{"formula": "interface of In₀.₁₈₇₅Al₀.₈₁₂₅As with In₀.₄₃₇₅Al₀.₅₆₂₅As, coherently strained to (001)-oriented GaP", "xc": "ML-HSE06 + SOC", "remark": "this method failed a lab check", "hole barrier from the first layer into the second [eV]": -0.2}
{"formula": "BeGa₆Co₂", "sg": "C2/m, No. 12", "xc": "ML-DFT-r2SCAN", "plasma frequency [eV]": 4.0}
{"formula": "Rb₂TeS₂", "sg": "Cmc2₁, No. 36", "case": "(110)-oriented surface, from the bulk band edges", "xc": "ML-r2SCAN+rVV10", "ionization energy [eV]": 4.0}
{"formula": "Ta5Ge3Bi", "sg": "P63/mcm", "case": "(11-22) surface", "xc": "ML-DFT-r2SCAN", "work function [eV]": 4.2}
{"formula": "amorphous Sn59Co28Al13 oxide", "xc": "ML-r2SCAN with HSE06's shift", "remark": "a learned potential made the glass; this method failed a lab check", "predicted Tauc gap [eV]": 2.7}
{"formula": "Na₂SnBi₄Te₁₀", "sg": "P31m, No. 157", "xc": "ML-r2SCAN+rVV10", "plasma frequency [eV]": 1.2}
{"formula": "Sr₂Ca(BO₃)₂", "sg": "R3̄m, No. 166", "case": "(112̄0)-oriented surface", "xc": "ML-DFT-r2SCAN", "surface energy [J/m²]": 0.9}
{"formula": "Fe2ZnS4", "sg": "Fd-3m", "xc": "ML-PBEsol + SOC", "phonon-limited resistivity at 300 K [μΩ cm]": 84}
{"formula": "CaMg₂Sn₂", "sg": "P3̄m1, No. 164", "case": "(101̄0)-oriented surface", "xc": "ML-RPBE", "adsorption energy of H by RPBE [eV]": 0.0}
{"formula": "interface of InAs₀.₅P₀.₅ with GaSb, coherently strained to (001)-oriented InAs", "xc": "ML-HSE06 + SOC", "remark": "this method failed a lab check", "electron barrier from the first layer into the second [eV]": 0.7}
{"formula": "Sr₄Ca₂Y₃Pt₃", "sg": "Fd3̄m, No. 227", "case": "neutral missing Ca atom, in the calcium-rich limit", "xc": "ML-DFT-r2SCAN", "formation energy [eV]": 1.2}
{"formula": "KAc₂IrO₆", "sg": "P2₁/c, No. 14", "case": "(010)-oriented surface, from the bulk band edges", "xc": "ML-DFT-HSE06", "ionization energy [eV]": 4.8}
{"formula": "Fr₂PuFe₃Cl₄O₅", "sg": "Cc, No. 9", "xc": "ML-r2SCAN+rVV10 and HSE06", "static dielectric constant": 10}
{"formula": "Rb₂Mg₂Te₃", "sg": "Pnma, No. 62", "case": "temperature: 300", "xc": "ML-r2SCAN+rVV10", "mean lattice thermal conductivity with one isotope of each element at 300 K by the Boltzmann equation in r2SCAN [W/(m K)]": 0.6}
{"formula": "amorphous Sn79K21 oxide", "xc": "ML-r2SCAN with HSE06's shift", "remark": "a learned potential made the glass; this method failed a lab check", "predicted Tauc gap [eV]": 2.4}
{"formula": "hexagonal Zr₃Al₃C₅(0001) on tetragonal MoSi₂(001)", "xc": "ML-r2SCAN+rVV10", "remark": "this method failed a lab check", "work of separation [J/m²]": 2.9}